Task: estimate the ML-r²SCAN on a learned potential's paths result for Bi migration by the vacancy mechanism in Ti8Bi (R-3) (path: the easiest).
Answer: E_mig 1.64 eV